Formula & Space group & Theory & High-frequency dielectric constant \\
\hline
SnVO4 & I41md & ML-r²SCAN+U and HSE06 & 5.56 \\
BiIn$_{2}$CrO$_{6}$ (bismuth indium chromium oxide) & R3 & ML-HSE06 hybrid DFT & 5.14 \\
BiCuO$_{2}$ (bismuth copper oxide) & P2$_{1}$/m & ML-r²SCAN and r²SCAN+rVV10 & 6.57 \\
CaFe$_{2}$Si$_{4}$O$_{12}$ & C2 & ML-HSE06 hybrid DFT & 3.22 \\